Estimates for ideal, clean interfaces

With ML-estimated r2SCAN+rVV10, we obtain for P6/mmm ThIr5(10-10) on P63/mmc NiSb(0001) a work of separation per unit area of 3.7 J/m^2.
Calculations on Pt (110)/TiSi2 (111) [Fddd] with ML-estimated r2SCAN+rVV10 yield a work of separation per unit area of 4.97 J/m^2.
Calculations on TiO2 (110) [P42/mnm]/CaMg2N2 (0001) with ML-estimated r2SCAN+rVV10 yield a work of separation per unit area of 1.05 J/m^2.
With ML-estimated r2SCAN+rVV10, we obtain for Ho2O2Se (0001)/BaMg2As2 (0001) a work of separation per unit area of 0.88 J/m^2.
Calculations on hexagonal Co (10-11)/GaSb (110) with ML-estimated r2SCAN+rVV10 (remark: this method failed a lab check: work of separation) yield a work of separation per unit area of 2.13 J/m^2.
With ML-estimated r2SCAN+rVV10, we obtain for LuS (100)/YbIn (100) a work of separation per unit area of 1.47 J/m^2.
With ML-estimated r2SCAN+rVV10, we obtain for Cmcm Nb2B3(010) on Pnma Co2Si(101) a work of separation per unit area of 4.93 J/m^2.
With ML-estimated r2SCAN+rVV10, we obtain for Ti6O (0001)/Rh2P (111) a work of separation per unit area of 4.44 J/m^2.
With ML-estimated r2SCAN+rVV10, we obtain for P63/mmc Ti2AlN(0001) on Pm-3m TbHg(111) a work of separation per unit area of 3.16 J/m^2.
Calculations on Cmcm CrB(010) on Pm-3m SrTl(110) with ML-estimated r2SCAN+rVV10 yield a work of separation per unit area of 2.26 J/m^2.
Calculations on Al (111)/SiTe2 (01-11) with ML-estimated r2SCAN+rVV10 yield a work of separation per unit area of 0.99 J/m^2.
With ML-estimated r2SCAN+rVV10, we obtain for YbPd (111)/BaMg2Sb2 (0001) (remark: this method failed a lab check: work of separation) a work of separation per unit area of 2.24 J/m^2.
With ML-estimated r2SCAN+rVV10, we obtain for Y5Si3 (0001)/AlSb (111)B (remark: this method failed a lab check: work of separation) a work of separation per unit area of 2 J/m^2.
With ML-estimated r2SCAN+rVV10, we obtain for NbSe2 (0001)/HfRu (111) a work of separation per unit area of 2.42 J/m^2.
With ML-estimated r2SCAN+rVV10, we obtain for Mo5Si3 (100)/SrGd2O4 (001) (remark: this method failed a lab check: work of separation) a work of separation per unit area of 1.46 J/m^2.
Calculations on NbGa3 (001)/HfB12 (100) with ML-estimated r2SCAN+rVV10 yield a work of separation per unit area of 3.4 J/m^2.
Calculations on TaC (100)/TiTc (110) with ML-estimated r2SCAN+rVV10 yield a work of separation per unit area of 3.84 J/m^2.
With ML-estimated r2SCAN+rVV10, we obtain for RuO2 (101)/MgB9N (10-11) (remark: this method failed a lab check: work of separation) a work of separation per unit area of 3.25 J/m^2.
With ML-estimated r2SCAN+rVV10, we obtain for Fm-3m Ca(100) on Fm-3m KI(100) (remark: this method failed a lab check: work of separation) a work of separation per unit area of 0.21 J/m^2.
Calculations on Fe(110) on Ca-ended CaTiO3(010) (orthorhombic perovskite structure) with ML-estimated r2SCAN+rVV10 (remark: this method failed a lab check: a work of adhesion's change between two substrates) yield an interface separation energy of 1.37 J/m^2.
Calculations on Mo (110) in contact with CoO-terminated PtCoO2 (01−11) (delafossite type) with ML-estimated r2SCAN+rVV10 (remark: this method has passed no lab check, and failed one on pairs that react) yield an interface separation energy of 3.66 J/m^2.
With ML-estimated r2SCAN+rVV10, we obtain for Cr3C (010)/Sb (0001) a work of separation per unit area of 3.01 J/m^2.
Calculations on MnPt (101)/tetragonal PbTiO3 (100) with ML-estimated r2SCAN+rVV10 (remark: this method failed a lab check: work of separation) yield a work of separation per unit area of 1.48 J/m^2.
With ML-estimated r2SCAN+rVV10, we obtain for I41/amd LuPO4(110) on R-3 ZnSnF6(01-12) a work of separation per unit area of 0.8 J/m^2.